Compound, Space group, System, Theory, Remark, Result
AsCu₆Sc₂Te₆, Imm2, -, ML-DFT-PBEsol, -, G 17.4 GPa
shcherbinaite-structured V₂O₅(001) with an AgMg(110) overlayer, -, -, ML-r2SCAN+rVV10, this method failed a lab check, work of separation (WoS) 2.15 J/m^2
Br₂CrO₂, P1̄, -, ML-r2SCAN+rVV10, -, hole eff. mass 3.08 mₑ
Ga₉Sc₂Ta, P4/mmm, -, ML-DFT-r2SCAN, -, formation energy per atom -0.37 eV atom⁻¹
Y6AgS4, C2/m, -, ML-r2SCAN+rVV10, -, formation energy per atom -1.70 eV atom⁻¹
melt-quenched amorphous SiAsTeSe (atomic ratio Si:As:Te:Se = 26:14:6:54), -, -, ML-r2SCAN+rVV10, a learned potential made the glass, density ρ 3.62 g/cm3
Zr₂Ni(110) contact to BaF₂(111), -, -, ML-r2SCAN+rVV10 with HSE06 band edges, this method failed a lab check, barrier height Φ_Bn 1.74 eV
Te₃Y₄(111), Cmmm, -, ML-DFT-r2SCAN, -, work function Φ 2.97 eV
B₂Ba₂CaO₆, C2/m, substitutional N on the O site (NO), ML-r2SCAN with HSE06 band edges, further charges may be stable, acceptor ionization energy (0/-1) 2.82 eV
Li6Sn8AsBr24, C2/c, -, ML-HSEsol, -, predicted band gap 1.05 eV
Fe3Pt on 4H-SiC(000-1), -, -, ML-r2SCAN with HSE06 band edges, this method failed a lab check, barrier height Φ_Bn 1.17 eV
CaScFe2Co14Pd, P4/mmm, "Pd and Sc on each other's sites, charge: 0", ML-DFT-r2SCAN, -, ΔE for site exchange of a nearby atom pair 0.36 eV